Predictions of a model fitted to DFT (not first-principles results).

With ML-DFT-r2SCAN, we obtain for LaGaGeO5 (P-1, No. 2) a mean electron effective mass of 0.41 electron masses.

With ML-r2SCAN+rVV10, we obtain for brucite-type zinc hydroxide a mean electron effective mass of 0.37 electron masses.

Calculations on CaLiF6 (P-1) with ML-DFT-r2SCAN yield a mean electron effective mass of 8.9 electron masses.

Calculations on BaSr2Ca3NF9 (C2/m, No. 12) with ML-DFT-r2SCAN yield a mean electron effective mass of 0.67 electron masses.

Calculations on Sr8GaAg4Sb3S16 (P1) with ML-DFT-r2SCAN yield a mean electron effective mass of 0.94 electron masses.

Calculations on Rb8BaCa7I8Br16 (R-3, No. 148) with ML-r2SCAN+rVV10 yield a mean electron effective mass of 0.45 electron masses.

With ML-DFT-r2SCAN, we obtain for K8Rb4Cd3H18 (R-3c, No. 167) a mean electron effective mass of 0.80 electron masses.

Calculations on Sr2ScRhO5 (Cmc21, No. 36) with ML-DFT-r2SCAN yield a mean electron effective mass of 1.68 electron masses.

Calculations on Mn(H2PO4)2·4H2O (P-1) with ML-r2SCAN+U yield a mean electron effective mass of 0.51 electron masses.

Calculations on Na2PaSbS4O2 (Cmcm, No. 63) with ML-DFT-r2SCAN yield a mean electron effective mass of 2.54 electron masses.

With ML-DFT-r2SCAN, we obtain for K2Zr3Sb2Ru3O18 (I41/amd, No. 141) a mean electron effective mass of 4.6 electron masses.

Calculations on Rb3Li9Co4O14 (P-1, No. 2) with ML-r2SCAN+U+rVV10 yield a mean electron effective mass of 25.6 electron masses.

With ML-DFT-r2SCAN, we obtain for BiHgO2Cl (C2/m) a mean electron effective mass of 0.53 electron masses.

With ML-r2SCAN+U, we obtain for BaCoTe2O8 (C2/m, No. 12) a mean electron effective mass of 0.53 electron masses.

Calculations on Ta3P3O14F2 (Cmmm, No. 65) with ML-DFT-r2SCAN yield a mean electron effective mass of 1.35 electron masses.

Calculations on Bi2Co4O9 (Pbam, No. 55) with ML-DFT-r2SCAN yield a mean electron effective mass of 1.29 electron masses.

Calculations on SrHg2MgF8 (I-4m2, No. 119) with ML-DFT-r2SCAN yield a mean electron effective mass of 0.55 electron masses.

With ML-DFT-r2SCAN, we obtain for LuBO3 (Pnma) a mean electron effective mass of 0.69 electron masses.

Calculations on Ba3PoO6 (P21/c, No. 14) with ML-DFT-r2SCAN yield a mean electron effective mass of 0.75 electron masses.

With ML-DFT-r2SCAN, we obtain for Nd10S19 (P42/n) a mean electron effective mass of 0.38 electron masses.

With ML-DFT-r2SCAN, we obtain for Cs2HPO3 (Pnma, No. 62) a mean electron effective mass of 1.61 electron masses.

With ML-r2SCAN+rVV10, we obtain for C26H42Cl4N4O (P1, No. 1) a mean electron effective mass of 10.6 electron masses.

With ML-r2SCAN+rVV10, we obtain for C2H6AuO2PS2 (P-1, No. 2) a mean electron effective mass of 0.98 electron masses.

With ML-DFT-r2SCAN, we obtain for Cs3K3TaNbO10 (C2/m, No. 12) a mean electron effective mass of 3.2 electron masses.

With ML-DFT-r2SCAN, we obtain for K3Bi5(PO4)6 (C2/c, No. 15) a mean electron effective mass of 3.1 electron masses.

With ML-r2SCAN+rVV10, we obtain for C5H16CdBr2O9P2 (P-1, No. 2) a mean electron effective mass of 2.75 electron masses.

Calculations on Ca3Al4Te9 (Cmm2) with ML-DFT-r2SCAN yield a mean electron effective mass of 0.54 electron masses.

With ML-r2SCAN+U+rVV10, we obtain for YbLuSnCl8 (P-31c, No. 163) a mean electron effective mass of 25.9 electron masses.

With ML-r2SCAN+U, we obtain for CaVCu3Sn2O9 (P3m1, No. 156) a mean electron effective mass of 0.82 electron masses.

Calculations on C28H32ZnN10O8 (P-1, No. 2) with ML-r2SCAN+rVV10 yield a mean electron effective mass of 9.9 electron masses.

With ML-r2SCAN+rVV10, we obtain for MgGe2Br6 (C2/m, No. 12) a mean electron effective mass of 0.51 electron masses.

Calculations on Cs3PrCo3Se6 (Cm) with ML-r2SCAN+rVV10 yield a mean electron effective mass of 5.5 electron masses.